crystal	space group	functional	E_coh [eV/atom]
trigonal NaCsBr2	P31c	ML-r2SCAN	2.95
Ti5ZnSnC3	P2/c	ML-r2SCAN	5.90
tetragonal Ir2MgCa2	P4/mbm	ML-r2SCAN	4.31
Cd2SiO3	Cmc21	ML-r2SCAN	4.48